Surrogate-model predictions for materials that may not exist (not simulated directly)

[ML-r2SCAN+rVV10] amorphous 56ZnO–26GeO2–18SnO2 (mol%) (remark: a learned potential made the glass): Young's modulus = 94 GPa
[ML-r2SCAN with HSE06 band edges] Zr2Si on GaP(001) (remark: this method failed a lab check): electron barrier = 1.05 eV
[ML-HSE] PrP3O9·5H2O [P-1], Al on Pr's site (remark: further charges may be stable; 4f levels left out): transition level above valence band (0/-1) = 6.00 eV
[ML-r2SCAN+rVV10] amorphous Cr70Si30 (density 2.208 g/cm³) (remark: a learned potential made the glass): formation energy = 0.22 eV/atom